Surrogate-model predictions

InGaZnO4 [P2/m], N on O's site next to Y on Zn's site, an ordered alloy; estimated HSE06 (remark: shallow levels aren't counted); transition level (+5/+1) below E_c: 2.37 eV
alpha-quartz SiO2, As–O defect pair (As(O)–O(i)); surrogate HSE06 (remark: shallow levels aren't counted); acceptor level (0/-1) below E_c: 3.41 eV
ZrO2 [P42/nmc], C migration by the vacancy mechanism, tetragonal, on O's site, paired with a vacancy of O, charge 0; ML-estimated r2SCAN; migration barrier: 1.47 eV
Si, Sn–Be defect pair (Sn(Si)–Be(i)); surrogate HSE06; pair binding energy (energy cost of separating the pair) for neutral defects: 0.24 eV